Estimated by a model fitted to DFT

With surrogate HSE06, we obtain for B on Hf's site next to Si on Hf's site in monoclinic HfO2 (P21/c) (remark: shallow levels aren't counted) an acceptor ionization energy (0/−) of 1.14 eV. With ML-predicted HSE06, we obtain for an O–Ni defect pair (O_{C}–Ni_{i}) in 4H-silicon carbide (P63mc) (remark: shallow levels aren't counted) an acceptor ionization energy (0/−) of 2.93 eV. With surrogate HSE06, we obtain for a Ca–Fe defect pair (Ca_{Al}–Fe_{Al}) in wurtzite aluminum nitride (remark: shallow levels aren't counted) an acceptor ionization energy (0/−) of 1.31 eV.